ML estimates for materials that may not exist (not first-principles results).

[ML-r2SCAN+rVV10] NaNpBr6 (R-3c): CBM effective mass = 7.4 m_e
[ML-r2SCAN+rVV10] Lu2I5 (P2_1/m): bulk elastic modulus = 17.7 GPa